Q: What does ML-r2SCAN+rVV10 give for SrCdIn2 (space group P4/nmm)?
A: The estimated band gap Eg is 0.00 eV.